Surrogate-model predictions

Q: What does ML-estimated r2SCAN+rVV10 give for P-3m1 Ge2Sb2Te5(0001) on R-3m YOF(0001)?
A: The ideal work of separation (W_sep) is 0.25 J/m2.

Q: What does ML-estimated r2SCAN+rVV10 give for a film of cubic Po(100) on cubic NbIr3(100)?
A: The ideal work of separation (W_sep) is 2.63 J/m2.

Q: What does ML-estimated r2SCAN+rVV10 give for a film of tetragonal NbIr(100) on hexagonal MoS2(0001) (remark: this method failed a lab check: work of separation)?
A: The ideal work of separation (W_sep) is 1.89 J/m2.

Q: What does ML-estimated r2SCAN+rVV10 give for a film of cubic ThP(100) on hexagonal Os(0001)?
A: The ideal work of separation (W_sep) is 3.21 J/m2.

Task: estimate the ML-estimated r2SCAN+rVV10 result for a film of cubic YIr2(110) on cubic V(110).
Answer: ideal work of separation (W_sep) 5.25 J/m2

Q: What does ML-estimated r2SCAN+rVV10 give for Pnma Ni2Ge(100) on P63mc CdSe(11-20) (remark: this method failed a lab check: work of separation)?
A: The ideal work of separation (W_sep) is 1.1 J/m2.

Task: estimate the ML-estimated r2SCAN+rVV10 result for a film of rhombohedral Sb(0001) on orthorhombic Pd2B(010).
Answer: ideal work of separation (W_sep) 1.33 J/m2

Task: estimate the ML-estimated r2SCAN+rVV10 result for a film of cubic LaMg(100) on orthorhombic BaCu4S3(010) (remark: this method failed a lab check: work of separation).
Answer: ideal work of separation (W_sep) 1.44 J/m2

Task: estimate the ML-estimated r2SCAN+rVV10 result for a film of orthorhombic TiSi(001) on orthorhombic BaCO3(001) (remark: this method failed a lab check: work of separation).
Answer: ideal work of separation (W_sep) 1.28 J/m2

Task: estimate the ML-estimated r2SCAN+rVV10 result for the K(110)/Ta-terminated Ta2N(0001) interface (remark: this method has passed no lab check, and failed one on pairs that react).
Answer: separation work 1.17 J/m2

Task: estimate the ML-estimated r2SCAN+rVV10 result for a film of hexagonal VP(10-10) on cubic Na3OCl(100) (remark: this method failed a lab check: work of separation).
Answer: ideal work of separation (W_sep) 1.12 J/m2

Q: What does ML-estimated r2SCAN+rVV10 give for a film of cubic Ra(110) on rhombohedral RbLaO2(0001) (remark: this method failed a lab check: work of separation)?
A: The ideal work of separation (W_sep) is 0.17 J/m2.

Task: estimate the ML-estimated r2SCAN+rVV10 result for a film of orthorhombic W2C(010) on tetragonal Ta5Si3(110).
Answer: ideal work of separation (W_sep) 6.18 J/m2

Task: estimate the ML-estimated r2SCAN+rVV10 result for a film of tetragonal Ba4As2O(001) on rhombohedral CaCO3(10-14).
Answer: ideal work of separation (W_sep) 0.58 J/m2

Task: estimate the ML-estimated r2SCAN+rVV10 result for a film of cubic Ag(111) on monoclinic SnNb2O6(100) (remark: this method failed a lab check: work of separation).
Answer: ideal work of separation (W_sep) 0.64 J/m2

Task: estimate the ML-estimated r2SCAN+rVV10 result for a film of orthorhombic BaH2(100) on tetragonal K2PtCl4(111).
Answer: ideal work of separation (W_sep) 0.42 J/m2